Output of a DFT surrogate.

ML-r2SCAN run on glassy 59TiO₂·41ZnO (remark: a learned potential made the glass) finished: static dielectric constant = 24.7